# Neural-network predictions (not first-principles results)

Within ML-r²SCAN, ScPdGa4 (#221) is found to have an absorption of a small sphere in water (400 to 700 nm) of 11.6 μm²/μm³.
Within ML-r²SCAN, Bi2(CN2)NCl (#65) is found to have a hole density of states mass of 1.29 m_e.